Surrogate-model predictions

When Pnma TiSi(210) on I-42m Zr3GeO8(001) is calculated with surrogate r2SCAN+rVV10 (remark: this method failed a lab check: work of separation), the work of separation is 1.9 J/m².
We ran surrogate r2SCAN+rVV10 on an orthorhombic Fe₃Al₂Si₄ (001)/fluorite-type DyH₂ (111) stack and found that its work of separation is 2.39 J/m².
When a fluorite-type NiSi₂ (111)/cementite-type Cr₃C (010) stack is calculated with surrogate r2SCAN+rVV10, the work of separation is 4.89 J/m².
When a body-centered tetragonal In (001)/orthorhombic BaTiO₃ (010) stack is calculated with surrogate r2SCAN+rVV10 (remark: this method failed a lab check: work of separation), the work of separation is 0.64 J/m².
We ran surrogate r2SCAN+rVV10 on a cubic Co₂MnSi (111)/hcp Tl (101̄1) stack and found that its work of separation is 2.27 J/m².
When Pm-3m RuAl(111) on P-31m Ta2N(11-2-1) is calculated with surrogate r2SCAN+rVV10, the work of separation is 4.59 J/m².
When a cubic LaB₆ (111)/spinel Mg₂GeO₄ (111) stack is calculated with surrogate r2SCAN+rVV10 (remark: this method failed a lab check: work of separation), the work of separation is 1.94 J/m².
When an orthorhombic Nb₂C (201)/orthorhombic K₂Se₃ (110) stack is calculated with surrogate r2SCAN+rVV10 (remark: this method failed a lab check: work of separation), the work of separation is 2.83 J/m².